# Machine-learning estimates for real and hypothetical materials (not simulated directly)

At the ML-DFT-r2SCAN level, ScCoSi4 (Cmcm) shows a Debye temperature of 595 K.

At the ML-DFT-HSE06 level, a Si-for-B substitution in Mg2(BO3)F (Pnma) (remark: further charges may be stable) shows a donor ionization energy (+/0) of 3.10 eV.

At the ML-r²SCAN+rVV10 and r²SCAN level, BiOF (Cc) shows a combined IR intensity of all vibrational modes of 2165 km/mol.

According to ML-DFT-r2SCAN, ErPdZn (Pnma) has an interband ε2 at 1 eV of 41.1.